| formula | space group | system | theory | ΔE for site exchange of a nearby atom pair [eV] |
|---|---|---|---|---|
| ScMo4Sb8 | F-43m | Sc and Mo on each other's sites, charge: 0 | ML-r²SCAN | 1.52 |
| Ca2Ir3Mn5 | No. 72 | (Ir_Mn + Mn_Ir) defect complex, charge: 0 | ML-r²SCAN | 0.62 |
| Ra3Cr2S6 | No. 167 | (Cr_Ra + Ra_Cr) defect complex, charge: 0 | ML-r2SCAN+rVV10 | 3.79 |
| Hf4PdC3 | P63/mmc | Pd and Hf on each other's sites, charge: 0 | ML-r²SCAN | 3.61 |
| silver gallium oxide | No. 194 | (Ag_Ga + Ga_Ag) defect complex, charge: 0 | ML-r²SCAN | 5.61 |
| Zr6Pd7Al16 | No. 225 | (Al_Pd + Pd_Al) defect complex, charge: 0 | ML-r²SCAN | 1.20 |
| La21DyY3Co9Re2 | No. 123 | (Co_Y + Y_Co) defect complex, charge: 0 | ML-r²SCAN | 1.99 |
| Hf3O4H4 | No. 59 | (H_Hf + Hf_H) defect complex, charge: 0 | ML-r2SCAN+U | 5.75 |
| hollandite-type RbCr4O8 | - | (Cr_Rb + Rb_Cr) defect complex, charge: 0 | ML-r2SCAN+U | 5.79 |
| Pd9Zn2Bi | No. 123 | (Pd_Bi + Bi_Pd) defect complex, charge: 0 | ML-r²SCAN | 0.40 |
| Mg2CrO4 | No. 227 | (Cr_O + O_Cr) defect complex, charge: 0 | ML-r2SCAN+U | 11.27 |
| ScPu6Co2 | No. 71 | (Sc_Pu + Pu_Sc) defect complex, charge: 0 | ML-r²SCAN | -0.02 |
| LaRuGe3 | No. 107 | (Ge_Ru + Ru_Ge) defect complex, charge: 0 | ML-r²SCAN | 1.90 |
| ScAl | No. 63 | (Al_Sc + Sc_Al) defect complex, charge: 0 | ML-r²SCAN | 2.37 |
| LaAuIn4 | No. 63 | (In_Au + Au_In) defect complex, charge: 0 | ML-r²SCAN | 0.78 |
| ZnPbSb2 | I-42d | Sb and Pb on each other's sites, charge: 0 | ML-r²SCAN | 0.31 |
| Gd3AlTiS7 | No. 173 | (Al_Ti + Ti_Al) defect complex, charge: 0 | ML-r²SCAN | 1.73 |
| ScSi8W2 | Pmmm | W and Si on each other's sites, charge: 0 | ML-r²SCAN | 3.40 |
| Bi2Ge2Te5 | No. 160 | (Bi_Ge + Ge_Bi) defect complex, charge: 0 | ML-r2SCAN+rVV10 | -0.15 |
| Si3Al3C5 | No. 194 | (Al_Si + Si_Al) defect complex, charge: 0 | ML-r²SCAN | -0.26 |
| Ni2TiCu | No. 225 | (Cu_Ni + Ni_Cu) defect complex, charge: 0 | ML-r²SCAN | 0.07 |
| Hf3MgTiMn3Sn4Rh4 | P4/mmm | Rh and Mn on each other's sites, charge: 0 | ML-r²SCAN | 0.11 |
| Sc2Pd3Si2 | No. 55 | (Pd_Si + Si_Pd) defect complex, charge: 0 | ML-r²SCAN | 1.71 |
| Zr2InC | No. 194 | (In_Zr + Zr_In) defect complex, charge: 0 | ML-r²SCAN | 4.83 |